Surrogate-model predictions

orthorhombic Cu₂GeTe₃(010)/tetragonal BaCu₂O₂(001) junction by ML-r2SCAN+rVV10 (remark: this method failed a lab check: work of separation) => work of separation 0.8 J/m²
tetragonal Hf₃Si₂(100)/hexagonal YCu₅(0001) junction by ML-r2SCAN+rVV10 => work of separation 3.5 J/m²
L10 NbIr(100)/rutile IrO₂(100) junction by ML-r2SCAN+rVV10 => work of separation 5.3 J/m²
cubic ScNiSb(110)/spinel MgSc₂S₄(110) junction by ML-r2SCAN+rVV10 => work of separation 1.4 J/m²
bcc Cs(100)/orthorhombic Bi₂SiO₅(100) junction by ML-r2SCAN+rVV10 (remark: this method failed a lab check: work of separation) => work of separation 0.7 J/m²
P-43m Cu3TaS4(110) on P-43m Cu3NbSe4(110) by ML-r2SCAN+rVV10 => work of separation 1.4 J/m²
Sn(100)/wurtzite-structured AlN(10−10) by ML-r2SCAN+rVV10 (remark: this method failed its lab check) => work of separation 1.2 J/m²
hexagonal NbN(10-11)/bcc W(100) junction by ML-r2SCAN+rVV10 => work of separation 4.3 J/m²
γ′-Cu₃Al(100)/trigonal GeO₂(01-11) junction by ML-r2SCAN+rVV10 (remark: this method failed a lab check: work of separation) => work of separation 2.3 J/m²
Fm-3m Rh(100) on Fm-3m Pt(110) by ML-r2SCAN+rVV10 => work of separation 4.8 J/m²
I4/mcm Mo5Si3(101) on P63/mmc Nb4AlC3(0001) by ML-r2SCAN+rVV10 => work of separation 4.5 J/m²
P63/mmc PtSn(10-11) on R-3m Bi(0001) by ML-r2SCAN+rVV10 => work of separation 1.3 J/m²
L21 Co₂MnAl(110)/cubic CdS(110) junction by ML-r2SCAN+rVV10 (remark: this method failed a lab check: work of separation) => work of separation 1.6 J/m²
Au(111)/orthorhombic perovskite-structured CaZrO₃(001) by ML-r2SCAN+rVV10 (remark: this method failed a lab check: a work of adhesion's change between two substrates) => work of separation 0.9 J/m²
orthorhombic BaAg₂(011)/trigonal Sc₂C(10-10) junction by ML-r2SCAN+rVV10 => work of separation 1.5 J/m²
tetragonal TiSb₂(112)/cubic LaPt₂(111) junction by ML-r2SCAN+rVV10 => work of separation 2.7 J/m²